Rough figures, taken from calculations and perturbed at random.

Question: For largely disordered IrZr on amorphous ZrO2 (remark: a learned potential made the glass), what is the unrelaxed work of separation in approximate r²SCAN? Answer: 4.7 J m-2.
Method: approximate r²SCAN; property: unrelaxed work of separation; structure: Nb3Mo on ZrO2 (remark: a learned potential made the glass); value: 3.21 J m-2.
Result for single-layer WSSe (Se side down) contacted by Ru(10-10), approximate r2SCAN+rVV10 level, unrelaxed work of separation W_sep: about 1.49 J m-2.
Approximate r2SCAN+rVV10 predicts the unrelaxed work of separation W_sep for single-layer SnSe2 contacted by Cu(110) (remark: the sheet didn't stay whole) to be 3.46 J m-2.
The approximate r2SCAN+rVV10 data give the unrelaxed work of separation W_sep for single-layer PdSe2 contacted by TaSe2 as 0.0 J m-2.
Modelling single-layer BiOI contacted by RuO2(110) with approximate r2SCAN+rVV10, one finds that the unrelaxed work of separation W_sep is about 0.6 J m-2.
For the unrelaxed work of separation W_sep for single-layer ZrSe2 contacted by Ag(110), the approximate r2SCAN+rVV10 value is about 0.72 J m-2.
Within the approximate r2SCAN+rVV10 approximation, the unrelaxed work of separation W_sep for single-layer WSSe (S side down) contacted by Pd(111) takes the value about 1.58 J m-2.
According to approximate r2SCAN+rVV10, the unrelaxed work of separation W_sep for monolayer MoSe2 on Cr(110) equals 1.45 J m-2.
If approximate r2SCAN+rVV10 is used for single-layer arsenene contacted by 1T-TaS2, the resulting unrelaxed work of separation W_sep is 0.27 J m-2.
Entry for Pb3Ba on ZrO2 (remark: a learned potential made the glass): approximate r²SCAN unrelaxed work of separation = about 1.6 J m-2.
For crystalline Hf3Mo on Al2O3, with 7 O/nm² at the interface (remark: a learned potential made the glass), the unrelaxed work of separation at the approximate r²SCAN level of theory is about 3.2 J m-2.
System: single-layer Sb2Te3 contacted by Ti3C2Cl2; functional: approximate r2SCAN+rVV10; unrelaxed work of separation W_sep: 0.27 J m-2.
Note that the approximate r²SCAN unrelaxed work of separation for largely disordered CuZr on HfO2, with 7 O/nm² at the interface (remark: a learned potential made the glass) is 3.5 J m-2.
When crystalline Cu3Pd on Al2O3, with 7 O/nm² at the interface (remark: a learned potential made the glass) is treated with approximate r²SCAN, the unrelaxed work of separation is 2.47 J m-2.
Based on approximate r2SCAN+rVV10, the unrelaxed work of separation W_sep for single-layer SnS contacted by Al(100) is estimated at about 0.7 J m-2.
